compound  symmetry  method  result
P₄O₇S(010) surface  P2₁/c, #14  ML-r2SCAN+rVV10  surface energy 0.14 J/m2
In₄BP₅  Cmc2₁, #36  ML-HSE  formation energy -0.23 eV/atom